- CsAcTe₂ [P6₃/mmc]: ML-r2SCAN+rVV10 incompressibility 26.3 GPa
- amorphous Ta68Co22La10 oxide: ML-r2SCAN+rVV10 (remark: a learned potential made the glass) formation energy per atom -2.96 eV/atom
- TiAl₃(112) [I4/mmm]/SrTiO₃(100) [Pm-3m] Schottky contact: ML-r2SCAN+rVV10 with HSE06 band edges (remark: this method failed a lab check) Schottky barrier height for electrons 0.26 eV
- NaCu₁₁Ga₂₀(111) surface [P4/mmm]: ML-r2SCAN+rVV10 work function Φ 4.20 eV
- MgGeS₂ [R-3m]: ML-HSE06 with spin-orbit coupling predicted band gap 1.42 eV
- C₈H₁₀N₄(010) surface [P2₁/c]: ML-r2SCAN specific surface energy 0.09 J/m²
- Ba2MgZrS5 [Cmc21], Mg on Ba's site, in the growth that favours it most: ML-r2SCAN+rVV10 with HSE06 band edges (remark: further charges may be stable) formation energy with the Fermi level at midgap 0.96 eV
- CaInS₂Cl [P3m1], Pd-on-Ca substitution: an ML model of the study of a defect (r2SCAN+rVV10, against HSE06's band edges, with one trapped carrier's self-interaction removed) (remark: further charges may be stable) ΔEf of the defect at midgap under optimal growth conditions for its formation 1.00 eV
- Zr₂₂Sc₄Sn₇N₂ [Fm-3m]: ML-r2SCAN E_f -0.59 eV/atom
- ordered Sr₀.₅Ca₀.₅Ga(151) surface [Cmcm]: ML-r2SCAN work function Φ 2.80 eV
- cubic HfMo₂O₈ [P2₁3], H interstitial: ML-HSE06 (remark: further charges may be stable) acceptor ionization energy (0/1−) 4.53 eV
- Ca₃Zn₃(TeO₆)(AsO₄)₂ [P321]: ML-GW (G0W0 from r2SCAN) predicted band gap 5.46 eV
- Nb₃TeAs₃ [P6₃/m]: ML-r2SCAN+rVV10, quasi-harmonic to first order αV/3 at room temperature (r2SCAN) 8.2 ppm/K
- Ba₂YTa₁₃AlO₃₈ [P2₁/c]: ML-HSE06 predicted band gap 0.00 eV
- Zn₇SnBi₂O₂(103) surface [I4/mmm]: ML-r2SCAN+rVV10 work function Φ 4.23 eV
- Ni₁₂PtPb₃O₂₀ [Pbcn]: ML-r2SCAN+U E_f -1.14 eV/atom